# Predictions of a model fitted to DFT for known or invented materials (not simulated directly)

compound	space group	case	method	remark	result
Y2ThSiON4	Cmc21	-	ML-DFT (r2SCAN)	-	hole mass 1.32 m_e
β-Al0.75Ga1.25O3/β-Al1.25In0.5Ga0.25O3 on β-Al0.5Ga1.5O3(−201)	-	-	an ML model of a dielectric-dependent hybrid with spin–orbit coupling	this method failed a lab check	electron barrier from the first layer into the second -0.03 eV
Ba3Pt2Au	Cmmm	-	ML-DFT (r2SCAN)	-	plasma frequency 3.75 eV
MgInSiS	P6/mmm	diffusion of interstitial Mg, path: the easiest	ML-r2SCAN on a learned potential's paths	-	migration barrier 0.47 eV
a-Al2Ba2O5/MoTe2 monolayer heterojunction	-	-	ML-r2SCAN with hybrid band edges	a learned potential made the glass; this method failed a lab check	electron barrier 2.81 eV
Cs2Mg3H2Pb2O5	R-3m	-	an ML model of an optimally tuned hybrid with spin-orbit coupling	-	predicted band gap 4.05 eV
CaCu2F6	I4/mmm	substitutional O impurity at the Cu site (OCu), at the defect's most favorable μ limit	ML-r2SCAN+rVV10 with HSE06 band edges	further charges may be stable	formation energy with Fermi level in mid gap 2.50 eV
Ba2OsPd6Ga	P2/m	-	ML-DFT (r2SCAN)	-	plasma frequency 2.46 eV